Estimates from a network trained on simulations for materials that may not exist (not simulated directly):

When the Li2CO3(001) (zabuyelite structure)/Al(111) interface is calculated with ML-r2SCAN+rVV10 with HSE06 band edges, the electron barrier is 2.95 eV.
When the La2O3(0001) (A-type sesquioxide structure)/Re(0001) interface is calculated with ML-r2SCAN+rVV10 with HSE06 band edges, the electron barrier is 1.87 eV.
We ran ML-r2SCAN+rVV10 with HSE06 band edges on the HfSiO4(100) (zircon structure)/TiAl(101) interface and found that its electron barrier is 2.28 eV.
We ran ML-r2SCAN+rVV10 with HSE06 band edges on Ga(010) on LiF(001) (rock salt structure) and found that its electron barrier is 6.44 eV.
We ran ML-r2SCAN+rVV10 with HSE06 band edges on the MgF2(101) (rutile structure)/CuAu(101) interface and found that its electron barrier is 3.60 eV.
When the KCl(110) (rock salt structure)/Rh(001) interface is calculated with ML-r2SCAN+rVV10 with HSE06 band edges, the electron barrier is 2.57 eV.
When the LiYF4(112) (scheelite structure)/RuAl(110) interface is calculated with ML-r2SCAN+rVV10 with HSE06 band edges, the electron barrier is 4.00 eV.
When TiN(001) on Cu2O(111) (cuprite structure) is calculated with ML-r2SCAN+rVV10 with HSE06 band edges, the electron barrier is 0.61 eV.